Machine-learning estimates, not calculations

formula  symmetry  system  method  remark  result
hafnium(IV) oxide  No. 29  Ti replacing Hf neighboring W replacing Hf  surrogate HSE06  shallow levels aren't counted  transition level above valence band (0/-1) 3.77 eV
zinc monoxide  No. 186  Ge diffusing interstitially, wurtzite, net charge 0  surrogate HSE06  -  migration barrier 0.88 eV
h-boron nitride  -  Ti replacing B neighboring Zr replacing B  ML-HSE06  shallow levels aren't counted  transition level above valence band (0/-1) 4.41 eV
4H-carborundum  -  Ge replacing Si neighboring Pd replacing C  estimated HSE06  -  binding energy (positive if they attract) (between neutral defects) 0.12 eV
cassiterite (tin(IV) oxide)  -  Ti replacing Sn neighboring a missing Sn atom  estimated HSE06  -  binding energy (positive if they attract) (Ti_Sn(0) + v_Sn(-1) → Ti_Sn–v_Sn(-1)) 1.14 eV
hafnium(IV) silicate  No. 141  Fe replacing Si neighboring a missing Hf atom  ML-predicted HSE06  -  binding energy (positive if they attract) (Fermi level at the valence band's top) -0.38 eV
zinc-blende Si0.5Ge0.5  No. 216  P replacing Ge neighboring interstitial N, an ordered alloy  ML-HSE06  -  binding energy (positive if they attract) (Fermi level at the conduction band's bottom) 0.89 eV
α-Al2O3  R-3c  W on Al's site next to interstitial Li  ML-predicted HSE06  shallow levels aren't counted  transition level above valence band (-1/-2) 7.21 eV
α-quartz silicon(IV) oxide  No. 154  Cu replacing Si neighboring Se replacing O  estimated HSE06  -  binding energy (positive if they attract) (Cu_Si(-3) + Se_O(0) → Cu_Si–Se_O(-3)) 1.15 eV
α-gallium mononitride  -  Se replacing N neighboring Si replacing Ga  ML-predicted HSE06  -  binding energy (positive if they attract) (Se_N(+1) + Si_Ga(+1) → Se_N–Si_Ga(+2)) -0.77 eV
diamond cubic Si  Fd-3m  Sn on Si's site next to interstitial Be  ML-HSE06  -  binding energy (positive if they attract) (between neutral defects) 0.24 eV
monoclinic ZrO2  P21/c  Cd on Zr's site next to In on Zr's site  estimated HSE06  shallow levels aren't counted  transition level above valence band (+1/0) 0.41 eV